Estimates for ideal, clean interfaces

At the ML-estimated r²SCAN+rVV10 level, a VTc(110)/Zn2SnO4(001) [spinel (100)] stack (remark: this method failed a lab check: work of separation) shows a work of separation of 2.24 J/m².
At the ML-estimated r²SCAN+rVV10 level, a NdZn(110)/MgF2(110) stack (remark: this method failed a lab check: work of separation) shows a work of separation of 0.83 J/m².
According to ML-estimated r²SCAN+rVV10, a FeNi(101)/CoSn2(101) stack has a work of separation of 2.75 J/m².
According to ML-estimated r²SCAN+rVV10, a CoAl(110)/LaCd(111) stack has a work of separation of 2.35 J/m².
At the ML-estimated r²SCAN+rVV10 level, an ErAs(100)/GaAs(100) stack (remark: this method failed a lab check: work of separation) shows a work of separation of 1.16 J/m².
According to ML-estimated r²SCAN+rVV10, an YNi2(110)/Ta3Al2C(110) stack has a work of separation of 4.45 J/m².
At the ML-estimated r²SCAN+rVV10 level, a Fe3C(010)/ScPt(110) stack shows a work of separation of 3.35 J/m².
According to ML-estimated r²SCAN+rVV10, I4/mcm Fe2B(101) on Fm-3m Co(100) has a work of separation of 4.77 J/m².